Surrogate-model predictions

surrogate HSE06 hybrid DFT predicts that the P–Li complex (P_O–Li_Zr) in m-zirconium oxide has a binding energy (positive if bound) for Li_Zr⁻³ + P_O⁺³ ⇌ (Li_Zr-P_O)⁰ of 3.74 eV.

surrogate HSE06 hybrid DFT predicts that the O–Fe complex (Oᵢ–Fe_Al) in sapphire (aluminium oxide) has a binding energy (positive if bound) for Fe_Al⁻¹ + Oᵢ⁰ ⇌ (Fe_Al-Oᵢ)⁻¹ of 0.83 eV.

estimated HSE06 hybrid DFT predicts that S on O's site next to a vacancy of In in bixbyite In2O3 (Ia-3) has a binding energy (positive if bound) for neutral defects of 3.33 eV.

ML-HSE06 hybrid DFT predicts that the Ta–Sn complex (Ta_Hf–Sn_Hf) in hafnium dioxide (HfO₂) (Pca2₁) has a binding energy (positive if bound) for neutral defects of 0.1 eV.

ML-estimated HSE06 hybrid DFT gives the N–Sr complex (Nᵢ–Sr_Zn) in wurtzite zinc(II) oxide a binding energy (positive if bound) for E_F at the VBM of 0.21 eV.

estimated HSE06 hybrid DFT gives the Sn–Cl complex (Sn_Si–Cl_C) in 4H-carborundum a binding energy (positive if bound) for Cl_C⁺³ + Sn_Si⁰ ⇌ (Cl_C-Sn_Si)⁺³ of 0.02 eV.

surrogate HSE06 hybrid DFT gives the Fe–Cu complex (Feᵢ–Cuᵢ) in diamond cubic elemental silicon a binding energy (positive if bound) for E_F at the CBM of 0.42 eV.

ML-estimated HSE06 hybrid DFT predicts that the vacancy–Te complex (v_O–Te_O) in wurtzite beryllia (P6₃mc) has a binding energy (positive if bound) for Te_O⁺¹ + v_O⁺² ⇌ (Te_O-v_O)⁺³ of 0.33 eV.

ML-predicted HSE06 hybrid DFT predicts that Zn on Ga's site next to interstitial O in wurtzite GaN (P63mc) has a binding energy (positive if bound) for Zn_Ga⁻¹ + Oᵢ⁰ ⇌ (Zn_Ga-Oᵢ)⁻¹ of 0.16 eV.

ML-estimated HSE06 hybrid DFT gives O on As's site next to Y on Ga's site in zinc-blende GaAs (F-43m) a binding energy (positive if bound) for O_As⁺¹ + Y_Ga⁰ ⇌ (O_As-Y_Ga)⁺¹ of 0.97 eV.

estimated HSE06 hybrid DFT gives Mn on Al's site next to interstitial H in wurtzite AlN (P63mc) a binding energy (positive if bound) for Mn_Al⁺¹ + Hᵢ⁺¹ ⇌ (Mn_Al-Hᵢ)⁺² of -0.3 eV.

ML-predicted HSE06 hybrid DFT gives the Si–B complex (Si_Ga–B_Ga) in β-gallia (C2/m) a binding energy (positive if bound) for E_F at midgap of 0.07 eV.

estimated HSE06 hybrid DFT predicts that the Ta–Mg complex (Ta_Hf–Mg_Zr) in hafnium zirconate (HfZrO₄) (Pc) (an ordered alloy) has a binding energy (positive if bound) for Fermi level at the host's own trapped hole's level of 0.16 eV.

surrogate HSE06 hybrid DFT predicts that the Mn–H complex (Mnᵢ–Hᵢ) in cubic scandium(III) oxide (Ia3̄) has a binding energy (positive if bound) for Hᵢ⁻¹ + Mnᵢ⁻¹ ⇌ (Hᵢ-Mnᵢ)⁻² of 0.01 eV.

ML-estimated HSE06 hybrid DFT predicts that the Li–C complex (Li_W–C_S) in tungstenite (tungsten disulphide) (P6₃/mmc) has a binding energy (positive if bound) for neutral defects of 1.41 eV.